Estimates for ideal, clean interfaces

interface between Ca(111) and fluorite-type NiSi<sub>2</sub>(111); surrogate r2SCAN+rVV10 (remark: this method has passed no lab check, and failed one on pairs that react); work of separation W<sub>sep</sub>: 2.71 J/m^2
cubic NiAl(110) on rhombohedral RbLuSe<sub>2</sub>(11-20); surrogate r2SCAN+rVV10 (remark: this method failed a lab check: work of separation); work of separation W<sub>sep</sub>: 0.75 J/m^2
orthorhombic InS(100) on orthorhombic RuAl<sub>2</sub>(001); surrogate r2SCAN+rVV10; work of separation W<sub>sep</sub>: 1.31 J/m^2
Fm-3m Fe3Al(100) on Fd-3m MgAl2O4(100); surrogate r2SCAN+rVV10 (remark: this method failed a lab check: work of separation); work of separation W<sub>sep</sub>: 2.58 J/m^2
Fm-3m TiN(100) on Fd-3m Fe3O4(100); surrogate r2SCAN+rVV10; work of separation W<sub>sep</sub>: 3.19 J/m^2
cubic Fe<sub>3</sub>Si(110) on rhombohedral Bi(0001); surrogate r2SCAN+rVV10; work of separation W<sub>sep</sub>: 1.09 J/m^2
Cmcm TiSi2(010) on I4/mcm BaTe2(112); surrogate r2SCAN+rVV10 (remark: this method failed a lab check: work of separation); work of separation W<sub>sep</sub>: 1.54 J/m^2
cubic CsF(100) on cubic BP(110); surrogate r2SCAN+rVV10; work of separation W<sub>sep</sub>: 0.33 J/m^2
orthorhombic Ga(100) on tetragonal TaP(101); surrogate r2SCAN+rVV10; work of separation W<sub>sep</sub>: 2.13 J/m^2
rhombohedral MgPdF<sub>6</sub>(0001) on tetragonal Bi<sub>2</sub>O<sub>2</sub>Se(103); surrogate r2SCAN+rVV10; work of separation W<sub>sep</sub>: 0.92 J/m^2
P42/mnm RuO2(100) on R-3m PtCoO2(0001); surrogate r2SCAN+rVV10; work of separation W<sub>sep</sub>: 3.51 J/m^2
rhombohedral Ba<sub>3</sub>V<sub>2</sub>O<sub>8</sub>(0001) on rhombohedral Al<sub>4</sub>C<sub>3</sub>(0001); surrogate r2SCAN+rVV10; work of separation W<sub>sep</sub>: 0.58 J/m^2
monoclinic MoO<sub>2</sub>(100) on hexagonal WC(11-20); surrogate r2SCAN+rVV10; work of separation W<sub>sep</sub>: 3.13 J/m^2
hexagonal ScB<sub>2</sub>(0001) on tetragonal CoPt(100); surrogate r2SCAN+rVV10; work of separation W<sub>sep</sub>: 5.23 J/m^2
cubic GdSb(100) on cubic CaO(100); surrogate r2SCAN+rVV10 (remark: this method failed a lab check: work of separation); work of separation W<sub>sep</sub>: 0.81 J/m^2
hexagonal ThNi<sub>2</sub>(0001) on W(110) (Im-3m); surrogate r2SCAN+rVV10; work of separation W<sub>sep</sub>: 4.92 J/m^2
P-3m1 BaMg2Bi2(0001) on P63mc CdSe(0001)A; surrogate r2SCAN+rVV10; work of separation W<sub>sep</sub>: 1.03 J/m^2
orthorhombic BaBr<sub>2</sub>(100) on orthorhombic Cs<sub>2</sub>P<sub>3</sub>(001); surrogate r2SCAN+rVV10; work of separation W<sub>sep</sub>: 0.25 J/m^2
cubic ThP(100) on cubic PbS(100); surrogate r2SCAN+rVV10 (remark: this method failed a lab check: work of separation); work of separation W<sub>sep</sub>: 1.47 J/m^2
cubic SrTl(110) on tetragonal NbAs(103); surrogate r2SCAN+rVV10; work of separation W<sub>sep</sub>: 1.5 J/m^2
orthorhombic Sr<sub>2</sub>In<sub>2</sub>O<sub>5</sub>(100) on cubic CuI(100); surrogate r2SCAN+rVV10; work of separation W<sub>sep</sub>: 1.72 J/m^2
Im-3m Mo(111) on F-43m AlP(111)A; surrogate r2SCAN+rVV10 (remark: this method failed a lab check: work of separation); work of separation W<sub>sep</sub>: 3.59 J/m^2
Pnma GeSe(001) on R-3m Sb2Te3(0001); surrogate r2SCAN+rVV10; work of separation W<sub>sep</sub>: 0.24 J/m^2
orthorhombic ScGe<sub>2</sub>(021) on hexagonal Sc<sub>5</sub>Si<sub>3</sub>(10-10); surrogate r2SCAN+rVV10; work of separation W<sub>sep</sub>: 2.71 J/m^2
cubic Ni(111) on trigonal TiSe<sub>2</sub>(0001); surrogate r2SCAN+rVV10; work of separation W<sub>sep</sub>: 1.57 J/m^2
rhombohedral CaCN<sub>2</sub>(01-12) on tetragonal CuPN<sub>2</sub>(110); surrogate r2SCAN+rVV10; work of separation W<sub>sep</sub>: 0.98 J/m^2
P6/mmm YGa2(0001) on P6222 TaGe2(0001); surrogate r2SCAN+rVV10; work of separation W<sub>sep</sub>: 2.76 J/m^2
tetragonal Ta<sub>2</sub>B(101) on orthorhombic Ir<sub>3</sub>Si<sub>4</sub>(100); surrogate r2SCAN+rVV10; work of separation W<sub>sep</sub>: 5.07 J/m^2
interface between Ba(110) and calcium hexaboride-type YB<sub>6</sub>(111); surrogate r2SCAN+rVV10 (remark: this method has passed no lab check, and failed one on pairs that react); work of separation W<sub>sep</sub>: 1.33 J/m^2
cubic BaNbO<sub>3</sub>(100) on tetragonal Ga<sub>2</sub>Te<sub>5</sub>(121); surrogate r2SCAN+rVV10 (remark: this method failed a lab check: work of separation); work of separation W<sub>sep</sub>: 1.21 J/m^2
hexagonal YGa<sub>2</sub>(0001) on tetragonal Hf<sub>2</sub>Si(211); surrogate r2SCAN+rVV10; work of separation W<sub>sep</sub>: 2.89 J/m^2
hexagonal ScTe(10-10) on orthorhombic Pd<sub>3</sub>Te<sub>2</sub>(110); surrogate r2SCAN+rVV10; work of separation W<sub>sep</sub>: 1.07 J/m^2